Task: estimate the ML-r2SCAN, quasi-harmonic to first order result for Sr2MnRhPb in P2_1.
Answer: mean linear thermal expansion at 300 K by r2SCAN 15.3 10⁻⁶/K

Task: estimate the ML-r2SCAN+rVV10 result for AgMgGaSe3 in Cm (remark: without LO-TO splitting).
Answer: highest zone-center phonon frequency 319 cm⁻¹

Q: What does ML-r2SCAN give for the (001) surface of In4O3N2 in Cmcm?
A: The ionization potential is 5.59 eV.

Q: What does ML-r2SCAN give for ScCu2Si2 in I4/mmm?
A: The formation energy is -0.51 eV per atom.

Q: What does ML-r2SCAN give for amorphous Al2O3 with a crystalline CuPb metal gate (remark: a learned potential made the glass)?
A: The unrelaxed work of separation is 0.23 J/m².

Task: estimate the ML-r2SCAN result for Na3BP2 in C2/c.
Answer: mean lattice thermal conductivity with one isotope of each element at 300 K by the Boltzmann equation in r2SCAN 1.18 W/(m K)

Q: What does ML-r2SCAN give for Pd3AuGa6 in R-3m?
A: The predicted band gap is 0.00 eV.

Q: What does ML-r2SCAN give for Ag2CuSnO4 in P2/m (remark: without LO-TO splitting)?
A: The highest zone-center phonon frequency is 641 cm⁻¹.

Q: What does ML-HSE06 give for Zr2TiSi3O12 in P4/mmm?
A: The electronic permittivity is 3.68.

Task: estimate the ML-r2SCAN result for amorphous Sn38Nb35Co14In13 oxide (remark: a learned potential made the glass).
Answer: static dielectric constant 17.1

Q: What does ML-r2SCAN+U give for MnV4O5 in Cmcm?
A: The hole mass is 4.9 m_e.

Task: estimate the ML-HSE06 with spin–orbit coupling result for the junction between GaAs1−xSbx (x = 0.1875) and InxAl1−xP (x = 0.25), strained to AlAs0.75Sb0.25 (001) (remark: this method failed a lab check).
Answer: electron barrier from the first layer into the second 0.09 eV